Machine-learning estimates, not calculations

zinc-blende GaAs (space group F-43m), S_As-Mn_i complex / ML-HSE06 (remark: shallow levels aren't counted) / position of the +2/+1 level above the VBM: 0.48 eV
zinc-blende GaP, +2 state of O_P bound to a nearest-neighbour P vacancy / ML-estimated HSE06 / kinetic barrier to long-range diffusion: 2.67 eV
Si, defect pair of a monovacancy and an interstitial vanadium atom / ML-HSE06 (remark: shallow levels aren't counted) / acceptor ionization energy (0/−1): 0.76 eV
monoclinic Ga2O3, Li at a site normally held by Ga and a single Ga interstitial side by side / ML-estimated HSE06 (remark: shallow levels aren't counted) / +3/+2 level relative to the VBM: 0.27 eV